Ni2TcCl8 in C2/m, no. 12 was studied in ML-r²SCAN+U+rVV10, where its m_h equals 5.3 m_e.
Within ML-r²SCAN+U+rVV10, MgV2I6 in I4/mmm, no. 139 is found to have a m_h of 4.9 m_e.
Within ML-r²SCAN+U, Mn3Cr3Nb2O16 in P3m1, no. 156 is found to have a m_h of 6.4 m_e.
Within ML-r²SCAN+rVV10, C10H13S2O7Re in P-1, no. 2 is found to have a m_h of 12.3 m_e.
K3NbPoSe3 in R3m, no. 160 was studied in ML-r²SCAN+rVV10, where its m_h equals 1.61 m_e.
Within ML-r²SCAN, Ba3Dy2O6 in I4/mmm, no. 139 is found to have a m_h of 1.70 m_e.
NaLiTi2CrRhO8 in P4322 was studied in ML-r²SCAN, where its m_h equals 11.8 m_e.
Within ML-r²SCAN+rVV10, NaGa4I5 in I4/m is found to have a m_h of 0.36 m_e.